Rough figures, taken from calculations and perturbed at random.

Next is the Ta_Hf–N_i complex in monoclinic hafnia (P21/c, #14) (remark: Ta_Hf–N_i(-2) can rearrange into a lower defect; Ta_Hf–N_i can rearrange into a lower defect), where approximate r2SCAN puts the (−3/−2) level relative to the valence band maximum at about 5.31 eV.
Within approximate r2SCAN (Ansatz, on a learned potential's structure, grain ang: 15, mesh ang: 32, relaxed ang: 10), the segregation energy per defect for a Σ19(116) grain boundary in W with Cl for its roomy atom comes to -3.3 eV.
We report the approximate r2SCAN upper bound for the barrier height of long-range 3-D migration for migration of the Pt interstitial in stannic oxide (SnO2) (P42/mnm, #136, rutile, q = +2) as about 1.3 eV.
The entry for the monoclinic NiPS3 (001)/trigonal GeO2 (10-10) heterointerface records the approximate r2SCAN+rVV10 with HSE06 band edges hole barrier from NiPS3 into GeO2 as about 2.49 eV.
The migration barrier for 3D diffusion that approximate r2SCAN assigns to migration of the Si interstitial in gallium(III) arsenide (GaAs) (q = 0) is 0.70 eV.
Turning to the monoclinic Y2Si2O7 (110)/monoclinic MgV2O6 (001) heterointerface, the approximate r2SCAN+rVV10 with HSE06 band edges hole barrier from Y2Si2O7 into MgV2O6 amounts to about 0.22 eV.
The approximate HSE06 functional places the migration barrier for 3D diffusion for migration of the Co interstitial in calcium fluoride (CaF2) (Fm-3m, #225, fluorite-type, q = +2, unpaired electrons: 3) (remark: By the program's test, r2SCAN's top is a crossing of two electronic states, and not a smooth saddle) at about 2.36 eV.
The approximate r2SCAN+rVV10 result for the work of interfacial separation of P-6m2 TaN(10-11) on P-3m1 Ge2Sb2Te5(0001) (remark: this method failed a lab check: work of separation) is 1.9 J m-2.
Approximate r2SCAN ΔE_seg (deepest site) for oxygen in molybdenum at 900 K: -2.71 eV.
The pair binding energy (isolated defects minus complex) for neutral defects obtained with approximate HSE06 for the P_S–Se_S complex in 2H-molybdenum disulphide (remark: P_S–Se_S(-1) has its parts in two layers) is about 0.0 eV.
